# Properties predicted by machine learning for possibly hypothetical materials (not first-principles results)

InAs(001)/Ti3Pt5 interface | ML-r²SCAN with HSE06 band edges (remark: this method failed a lab check) | Schottky barrier height for electrons: -0.34 eV
As7Ge36Sb12Te45 glass | an ML model of a learned potential | volumetric mass density: 5.52 g/cc